| compound | theory | CPD [eV] |
|---|---|---|
| rock-salt ThP(100) covered by cubic ScS(100) | ML-r2SCAN+rVV10 | -0.1 |
| cubic TiC(100) covered by kagome CoSn(0001) | ML-r2SCAN+rVV10 | 0.1 |
| fluorite-type NiSi₂(110) covered by face-centered cubic Ag(111) | ML-r2SCAN+rVV10 | -0.2 |
| fcc Cu(110) covered by rhombohedral Bi(011̄2), lattice match 2 | ML-r2SCAN+rVV10 | -0.5 |